cubic PuK2F6 in Fm-3m
functional: ML-r2SCAN meta-GGA
isotope-pure κph at T = 300 K, averaged over directions (BTE, r2SCAN): 1.03 W m⁻¹ K⁻¹

tetragonal SnMgCo2Se4 in I-42m, at 300 K
functional: ML-r2SCAN meta-GGA
phonon thermal conductivity of the isotopically pure crystal: 4.9 W m⁻¹ K⁻¹

orthorhombic MoIn2MnO8 in Cmmm, at 300 K
functional: ML-r2SCAN+U
phonon thermal conductivity of the isotopically pure crystal: 8.5 W m⁻¹ K⁻¹

NiSn2O5 in Cc, at 300 K
functional: ML-r2SCAN+U
phonon thermal conductivity of the isotopically pure crystal: 11.3 W m⁻¹ K⁻¹

Nd3InS6 in Pnnm, at 300 K
functional: ML-r2SCAN meta-GGA
phonon thermal conductivity of the isotopically pure crystal: 1.66 W m⁻¹ K⁻¹

orthorhombic Na3B6O10Cl in P2_12_12_1, temperature: 300
functional: ML-r2SCAN meta-GGA
isotope-pure κph at T = 300 K, averaged over directions (BTE, r2SCAN): 1.38 W m⁻¹ K⁻¹

monoclinic Mn3CaO5 in P2_1/m, at 300 K
functional: ML-r2SCAN+U
phonon thermal conductivity of the isotopically pure crystal: 4.8 W m⁻¹ K⁻¹

triclinic Sc2Se5O13 in P-1
functional: ML-r2SCAN meta-GGA
isotope-pure κph at T = 300 K, averaged over directions (BTE, r2SCAN): 1.48 W m⁻¹ K⁻¹